Estimates from a network trained on simulations (not simulated directly).

With ML-DFT-r2SCAN, we obtain for RbNp(SO4)2 [P2_1/c] a stiffness matrix element C66 of 19.3 GPa.
With ML-r2SCAN+rVV10 shifted to the HSE06 gap, we obtain for Ba2SbO2SBr [P2_1/m] an estimated absorption onset energy minus bandgap of 0.230 eV.
Calculations on ZrGeTe3S [Cmc2_1] with ML-r2SCAN+rVV10 yield a stiffness matrix element C33 of 70 GPa.
Calculations on YRhTiO5 [Cmc2_1] (absolute temperature 300 K) with ML-DFT-r2SCAN yield a heat capacity at constant volume (C_v) of 2.62 MJ/(m³ K).